- La2N3H3 (space group P-1): ML-r²SCAN formation energy per atom -1.00 eV per atom